Estimated by a model fitted to DFT

Crystal	Symmetry	System	Method	Remark	Result
wurtzite BeO	-	diffusing Se interstitials in the +1 charge state	ML-HSE06	-	migration barrier 1.67 eV
2H-WS2	-	Zn on W's site next to interstitial F	estimated HSE06	-	complex binding energy for total charge -1 0.44 eV
HfO2	Pca21	Re atom occupying a Hf site next to a Te atom occupying an O site	ML-estimated HSE06	-	complex binding energy, Re_Hf(0) + Te_O(0) → Re_Hf–Te_O(0) 1.01 eV
zinc-blende AlAs	F-43m	complex of a Li_Al substitution and a C_i interstitial	estimated HSE06	shallow levels aren't counted	0/-1 level, VBM-referenced 1.19 eV
Si2N2O	Cmc21	W on the Si sublattice with the V_O defect as its nearest neighbour	ML-HSE06	-	complex binding energy for total charge +2 1.49 eV
α-SnO	P4/nmm	complex of a Cu_Sn substitution and a La atom occupying a Sn site	ML-predicted HSE06	shallow levels aren't counted	+1/0 transition level relative to the CBM (downward) 0.58 eV
rutile TiO2	P42/mnm	nearest-neighbour pair of the Sr_Ti substitutional defect and S substituting for O	ML-HSE06	shallow levels aren't counted	ε(+4/+2) − E_V 1.29 eV
beta-Ga2O3	C2/m	Fe_Ga-W_Ga pair	ML-HSE06	shallow levels aren't counted	0/-1 charge-state transition energy above the VBM 3.98 eV
YOF	-	mobile interstitial Ru carrying total charge +3, rhombohedral	ML-predicted r2SCAN	-	diffusion barrier 2.51 eV
C	Fd-3m	first-neighbour pair formed by one Te atom in place of a host C atom and a single Li interstitial	estimated HSE06	-	binding energy (positive if they attract) (Te_C(0) + Li_i(0) → Te_C–Li_i(0)) 2.65 eV
HfZrO4	Pc	complex of a C atom occupying a Zr site and Re at a Zr site, an ordered alloy	estimated HSE06	shallow levels aren't counted	-6/-7 charge-state transition energy above the VBM 5.58 eV
monoclinic ZrO2	-	P at a site normally held by Zr and Nb occupying one Zr site side by side	estimated HSE06	-	binding energy for Nb_Zr(0) + P_Zr(+1) → Nb_Zr–P_Zr(+1) 0.15 eV
CdTe	-	interstitial Nb [0], zinc-blende	ML-predicted r2SCAN	-	long-range migration barrier 0.92 eV
alpha-quartz SiO2	-	F_O-Cu_i pair	surrogate HSE06	-	binding energy in the neutral charge state 4.15 eV
quartz-type GeO2	-	Se at a site normally held by O adjacent to the Mg-on-Ge substitution	ML-predicted HSE06	shallow levels aren't counted	ε(+1/0) referenced to the valence band edge 2.09 eV
α-Al2O3	-	interstitial Fe directly beside substitutional Li on the Al site	surrogate HSE06	-	binding energy of the neutral pair 8.08 eV
ZnTe	F-43m	interstitial H [+1], zinc-blende	ML-predicted HSE06	-	hopping barrier for long-range diffusion 0.53 eV
wurtzite GaN	P63mc	N atom at an interstitial site paired with interstitial O	ML-HSE06	-	energy released by the reaction N_i(+2) + O_i(+1) → N_i–O_i(+3) 1.38 eV
SiC	-	mobile interstitial P with charge +1, 3C	ML-predicted HSE06	-	migration barrier 2.02 eV
rhombohedral LaAlO3	R-3c	W_Al substitutional defect adjacent to Cd occupying one La site	ML-predicted HSE06	-	complex binding energy with E_F at the conduction band's bottom 0.19 eV
rock-salt MgO	-	substitutional Li on the Mg site with the Be-on-Mg substitution as its nearest neighbour	estimated HSE06	shallow levels aren't counted	position of the 0/-1 level above the VBM 0.95 eV
ceria (CeO2)	Fm-3m	La on Ce's site next to Mg on Ce's site	estimated HSE06	shallow levels aren't counted	ε(-1/-3) referenced to the valence band edge 1.4 eV
bulk 2H-WSe2	-	nearest-neighbor pair of a Na_i interstitial and titanium replacing a tungsten atom	ML-HSE06	shallow levels aren't counted	ε(0/-1) − E_V 0.3 eV
InP	-	He_i^0, zinc-blende	ML-r2SCAN	-	rate-limiting migration barrier 0.8 eV